{"formula": "monolayer PtTe2 on Zr(0001)", "xc": "ML-r2SCAN+rVV10", "unrelaxed work of separation [J/m²]": 2.17}